Estimates, from a fitted model

For each compound: ML-estimated heat conductivity [W/mK]; ML-estimated formation energy [eV/atom]; ML-estimated average volume per atom [Å³ per atom]
Mn<sub>3</sub>Sn<sub>2</sub>Se<sub>6</sub>: 1.53, -0.63, 24
Ca<sub>2</sub>Cd<sub>8</sub>Sn<sub>3</sub>Ge<sub>2</sub>: 4.21, -0.25, 24
Ca<sub>4</sub>YbAl<sub>3</sub>O<sub>10</sub>: 3.40, -3.48, 12.5
PdRhP: 19.7, -0.69, 13.6